Estimates for ideal, clean interfaces

Formula; Method; Remark; Interfacial work of separation [J/m^2]
TaS₃(10-2)/Ru(10-10); ML-r²SCAN+rVV10; -; 2.17
W₅Si₃(110)/Mo₃Ge(110); ML-r²SCAN+rVV10; -; 5.38
P21/m ZrTe3(001) on Pnma SrZrO3(001); ML-r²SCAN+rVV10; this method failed a lab check: work of separation; 0.45
As(0001)/AlInN₂(010) [wurtzite (10-10)]; ML-r²SCAN+rVV10; this method failed a lab check: work of separation; 1.02
Nb(110)/LaGaO₃(120) (orthorhombic perovskite structure); ML-r²SCAN+rVV10; this method failed a lab check: a work of adhesion's change between two substrates; 2.35
B₆O(10-11)/NbBO₄(110); ML-r²SCAN+rVV10; -; 3.31
HfB₁₂(100)/NaNO₃(10-14); ML-r²SCAN+rVV10; this method failed a lab check: work of separation; 0.82
tetragonal MoO₂(001)/Po(100); ML-r²SCAN+rVV10; -; 1.01
Ag(100)/BaZrO₃(110); ML-r²SCAN+rVV10; this method failed a lab check: work of separation; 0.84
Sn(110)/PtGe(101); ML-r²SCAN+rVV10; -; 1.91
Pmn21 Cu2MgSiS4(010) on P-421m BaSe3(100); ML-r²SCAN+rVV10; -; 0.42
Sr(001)/La₂O₃(0001) (A-type sesquioxide structure); ML-r²SCAN+rVV10; this method failed a lab check: a work of adhesion's change between two substrates; 0.72
NiSi(111)/Ni₂Ge(001); ML-r²SCAN+rVV10; -; 4.55
Cd(10-11)/Nb₂C(011); ML-r²SCAN+rVV10; -; 2.45
CaTi₂O₄(021)/body-centered cubic W(110); ML-r²SCAN+rVV10; -; 3.81
Pt₂Ge₃(001)/Fe(111); ML-r²SCAN+rVV10; -; 3.44